Estimates, from a fitted model

Columns: ML-estimated bulk modulus K [GPa]; ML-estimated shear modulus [GPa]; ML-estimated room-temperature thermal conductivity [W m⁻¹ K⁻¹]; ML-estimated Debye temperature [K]; ML-estimated mean atomic volume [Å³]
Li6Mn3Cr4Fe2O17: 150 76 3.53 597 9.36
Fe7Ni: 150 68 62 425 11.92
CaPb2O5 [C2/c]: 110 45.9 3.15 312 14.22
LuFeTl2S4: 42 18.0 1.05 186 24.3
VRuP [P-62m]: 220 107 8.5 458 12.98
Mg0.2Ba0.8Se: 41 22.6 1.42 208 32.3
Sn(NiO2)2: 190 74 11.1 494 10.77
BiRu2: 170 54 7.5 221 17.32
YbAs0.95P0.05: 90 34.3 2.40 222 23.2
Rb3Mg2W3Cl17: 18 8.9 1.24 164 26.3
Au0.12Pd0.88Te2: 62 25.9 14.8 207 24.3
Mo6PdSiC4: 270 113 13.5 445 11.85
Ni0.94Cu0.06: 180 81 138 464 10.94
Rb4Nb8GeAs4O34: 67 39.8 1.86 374 15.11
SrBi: 33 18.1 6.3 156 37.5
Sc0.7Zr0.4F3.3 [Pm-3m]: 64 38.2 5.3 415 16.52
Li2CeO3: 100 52 4.34 478 11.53
SrFeSbF [Cmme]: 60 30.7 2.56 267 20.6
Rb7YbSc2W4O20: 80 44.1 2.42 341 15.63
CsAlSi0.6Ge0.4O4: 50 30.2 1.93 369 16.56
Mg0.97Ti0.52Si1.35Ge0.15O5: 140 74 3.76 693 11.37
ZrSe: 120 66 6.3 354 19.92
Fe4Re2Mo2O15: 160 67 3.36 457 11.36
Sc2HgS4 [I-4]: 80 25.5 1.84 250 21.9
Zn0.96Co0.009Cu0.021Pb0.01CO3: 130 51 3.34 521 9.54
NaCe(SO4)2: 62 31.3 2.62 402 12.62
CsMnSe2O7: 30 16.9 1.35 241 16.54
SiO: 39 35.9 15.9 518 15.57
KGaAsH: 33 22.2 3.32 288 21.9
SAl3: 72 37.1 27.9 455 18.10
Sm3Gd2H2BrO8: 110 44.9 1.50 336 14.30
Nb0.885B1.5Se0.5: 180 130 27.3 583 11.84